Estimates from a network trained on simulations for real and hypothetical materials (not calculations).

Q: What does ML-HSE06+D3 give for monoclinic Ca2LuNbO6 [C2/c]?
A: The static dielectric constant is 28.2.

Task: estimate the ML-r²SCANh result for stannite-type CuZn2InSe4.
Answer: static dielectric constant 10.1

Task: estimate the ML-r²SCAN0 result for tetragonal SrAl2O4 (strontium aluminate) [I41/a].
Answer: static dielectric constant 8.4

Q: What does ML-r²SCAN+U and HSE06 give for tetragonal ZnNiPdO4 [I422]?
A: The static dielectric constant is 10.0.

Task: estimate the ML-r2SCAN result for monoclinic ordered Mg2.25Zn0.75AsP [P21/m].
Answer: static dielectric constant 24.4

Task: estimate the ML-r²SCANh result for monoclinic Ga17O21N3 [C2].
Answer: static dielectric constant 10.8

Task: estimate the ML-r2SCAN result for orthorhombic HoScO3 (holmium scandate) [Pnma].
Answer: static dielectric constant 27.2

Task: estimate the ML-r2SCAN result for tetragonal ZnMn4O5 [I4/m].
Answer: static dielectric constant 20.8

Task: estimate the ML-r²SCANh result for tetragonal SrCN2 (strontium cyanamide) [I4/mcm].
Answer: static dielectric constant 10.3

Task: estimate the ML-r2SCAN result for rhombohedral FeMg2InO6 [R3].
Answer: static dielectric constant 15.8

Q: What does ML-r²SCAN and PBEsol+U give for monoclinic Na2PbRh2O6 [C2/m]?
A: The static dielectric constant is 12.2.

Q: What does ML-r²SCAN and HSE06 give for monoclinic Ca2Ru3O8 [C2/m]?
A: The static dielectric constant is 12.6.

Q: What does ML-r²SCAN and r²SCAN+rVV10 give for Bi2TeS5 [P1]?
A: The static dielectric constant is 38.3.

Task: estimate the ML-r2SCAN result for tetragonal CdSeO4 (cadmium selenate) [I41/a].
Answer: static dielectric constant 12.1

Task: estimate the ML-r²SCAN+U and HSE06 result for orthorhombic Mg2PdO4 [Imma].
Answer: static dielectric constant 8.6

Task: estimate the ML-r2SCAN result for MgGa2GeO6 [P-1].
Answer: static dielectric constant 9.6

Q: What does ML-r²SCAN+U and HSE06 give for orthorhombic LiCe2HS3 [Immm]?
A: The static dielectric constant is 23.8.

Q: What does ML-r2SCAN give for rhombohedral Ca3Si9N36C [R3m]?
A: The static dielectric constant is 6.8.

Task: estimate the ML-r2SCAN result for trigonal BaPb2F6 [P-3m1].
Answer: static dielectric constant 33.8

Task: estimate the ML-r²SCAN+U and HSE06 result for tetragonal CaBaNiF6 [P42nm].
Answer: static dielectric constant 7.8

Task: estimate the ML-r2SCAN result for monoclinic Ba2La4Ti3Os2O22 [C2].
Answer: static dielectric constant 33.7

Q: What does ML-r²SCAN and r²SCAN+rVV10 give for Ba2AgP [Fm-3m]?
A: The static dielectric constant is 37.4.

Task: estimate the ML-PBEsol+U result for Ba3U2VO9 [P-3m1].
Answer: static dielectric constant 25.3

Q: What does ML-r2SCAN give for rhombohedral K6Zn7O10 [R3]?
A: The static dielectric constant is 10.3.